Machine-learning estimates, not calculations

Task: estimate the surrogate r²SCAN result for interstitial Zn (Zn_i) diffusion in zirconia [P42/nmc] (tetragonal, net charge 0).
Answer: migration barrier 1.37 eV